formula; symmetry; method; result
BaSr₃La₉Sb₃O₃₂; P2₁/m; ML-r2SCAN+U; highest long-wavelength LO phonon frequency ω_LO 848 cm^-1
GaMg₅Al₄; C2/m; ML-DFT (r2SCAN); negative of the ratio of the real to the imaginary part of the permittivity at 633 nm 1.24
Sr4La7Si4Pt5Au10; P3m1; ML-DFT (r2SCAN); Im ε_inter at ħω = 5 eV 6.84
Mg₃IrAg; Pmmn; ML-DFT (r2SCAN); lowest principal unscreened plasma frequency 4.77 eV
CaNi₂Sb₂; I4/mmm; ML-DFT (r2SCAN); absorptive part ε_2 of the interband dielectric function averaged from 800 to 2500 nm 16.2
BaSrU₂Pt₂O₁₂; P2₁; ML-r2SCAN shifted to the HSE06 gap; photon energy at which the direct absorption coefficient reaches 1 μm⁻¹ 3.03 eV
PbF4; P21/c; ML-r2SCAN+U+rVV10; Poisson's ratio 0.251
SrPb₂F₁₀; C2/c; ML-DFT (r2SCAN); average phonon frequency 240 cm^-1